Approximate values from a learned model for known or invented materials (not simulated directly)

| Compound | Functional | Remark | n-SBH [eV] |
|---|---|---|---|
| Sr(10-11) on Sr3As4(110) | ML-r²SCAN+rVV10 with HSE06 band edges | this method failed a lab check | 0.14 |
| Nb3Ge(111) on ZrSe2(0001) | ML-r²SCAN+rVV10 with HSE06 band edges | this method failed a lab check | 0.18 |
| PrMg2(110) on MgMoN2(10-10) | ML-r²SCAN+rVV10 with HSE06 band edges | this method failed a lab check; 4f levels left out | 1.24 |
| Pm-3m YAg(100) on F-43m GaSb(110) | ML-r²SCAN+rVV10 with HSE06 band edges | this method failed a lab check | 0.47 |
| TaN(10-10) (P-62m) on Ba3V2O8(0001) | ML-r²SCAN+rVV10 with HSE06 band edges | this method failed a lab check | 0.45 |
| monoclinic MoTe2(001) on KHgF3(110) | ML-r²SCAN+rVV10 with HSE06 band edges | this method failed a lab check | 0.39 |
| Hf5Te4(110) on Gd2O3(110) | ML-r²SCAN+rVV10 with HSE06 band edges | this method failed a lab check; 4f levels left out | 1.09 |
| Mo2N(001) on Dy2O3(110) | ML-r²SCAN+rVV10 with HSE06 band edges | this method failed a lab check; 4f levels left out | 1.54 |
| TaB2(0001) on InGaP2(112) [zincblende (110)] | ML-r²SCAN+rVV10 with HSE06 band edges | this method failed a lab check | 0.63 |
| P63/m Ti3Se4(10-10) on Cmc21 Sr2Nb2O7(010) | ML-r²SCAN+rVV10 with HSE06 band edges | this method failed a lab check | 0.02 |
| Ta(110) on CaCrO4(101) | ML-r²SCAN+rVV10 with HSE06 band edges | this method failed a lab check | 0.14 |
| SrTl(110) on AlN(10-10) | ML-r²SCAN+rVV10 with HSE06 band edges | this method failed a lab check | 2.79 |
| Mo3B2(110) on K2S(111) | ML-r²SCAN+rVV10 with HSE06 band edges | this method failed a lab check | 0.42 |
| NbTe2(20-1) on AlSb(100) | ML-r²SCAN+rVV10 with HSE06 band edges | this method failed a lab check | 1.16 |
| Ni3Si(100) on P2O5(100) | ML-r²SCAN+rVV10 with HSE06 band edges | this method failed a lab check | 1.00 |
| Pm-3m YZn(110) on F-43m ZnS(110) | ML-r²SCAN+rVV10 with HSE06 band edges | this method failed a lab check | 0.94 |
| YB12(100) on Te2SO7(110) | ML-r²SCAN+rVV10 with HSE06 band edges | this method failed a lab check | 2.26 |
| NbRu(111) on Th3P4(100) | ML-r²SCAN+rVV10 with HSE06 band edges | this method failed a lab check | -0.17 |
| Ni(100) on Bi2O2S(021) | ML-r²SCAN+rVV10 with HSE06 band edges | this method failed a lab check | -0.35 |
| TaS2(0001) on KZnF3(110) | ML-r²SCAN+rVV10 with HSE06 band edges | this method failed a lab check | 3.20 |
| PrB6(111) on HfS2(0001) | ML-r²SCAN+rVV10 with HSE06 band edges | this method failed a lab check; 4f levels left out | 0.17 |
| Ti3AlC(100) on CsPbF3(100) | ML-r²SCAN+rVV10 with HSE06 band edges | this method failed a lab check | 1.06 |
| TaSi2(10-10) on KH(100), coincidence cell 2 | ML-r²SCAN+rVV10 with HSE06 band edges | this method failed a lab check | 0.78 |
| NbGa3(101) on InAs(110) | ML-r²SCAN+rVV10 with HSE06 band edges | this method failed a lab check | -0.42 |